SmOF (R-3m), N on O's site, in the growth that favours it most by ML-r²SCAN with HSE06 band edges (remark: further charges may be stable) → formation energy with Fermi level in mid gap 1.33 eV
amorphous Zn43Sn10S22P25 by ML-r²SCAN with HSE06's shift (remark: a learned potential made the glass; this method failed a lab check) → predicted Tauc gap 1.69 eV